Estimates, from a fitted model

# ML-estimated high-frequency dielectric constant; ML-estimated thermal conductivity λ [W/(cm K)]; ML-estimated rigidity [GPa]
triclinic Al2 Ge1 O5 (P-1, triclinic) | 3.11, 0.107, 111
FeCd3MoP7 | 15.0, 0.0311, 47.1
AlN0.95O0.05 | 4.07, 0.58, 127
Rb2Mn3TeS5 | 5.5, 0.0116, 13.6
I1 S5 Ta2 | 9.9, 0.0209, 20.5
F12 Zn4 Zr1 | 2.25, 0.0197, 34.0
Sn0.8Ge0.2Se1.97 | 7.2, 0.0145, 12.1
BaCu1.6Ag0.4SnS4 | 6.2, 0.0073, 23.6
Rb4LiNbB2S8 | 3.91, 0.0077, 9.9
Ga1 O3 Tb1 | 3.93, 0.057, 92
Mg1 O4 Te1 | 3.53, 0.181, 89
H3 Sc1 | 7.4, 0.123, 59
Br6 Ga3 Li12 N5 | 3.66, 0.0218, 27.6
Eu1 Mg1 O2 | 4.63, 0.0445, 75
Ba1 Ga1 La1 Te4 | 7.5, 0.0067, 15.2
Cu4 F17 K9 | 2.15, 0.0198, 18.7
Br5 Cd2 Cl4 P1 | 3.64, 0.0058, 6.9
AlAgZn3Se5 | 5.9, 0.0108, 24.2
O7 Se2 Sm2 | 3.83, 0.0215, 38.7
Cu1 H2 | 6.5, 0.059, 28.5
Te0.59Se0.41 | 17.6, 0.0152, 14.5
Sb2 Se6 Sn1 | 13.6, 0.0111, 15.3
As1 H6 Li3 O7 | 2.27, 0.0159, 16.4
Al1 Fe1 O4 Zn1 | 3.93, 0.068, 80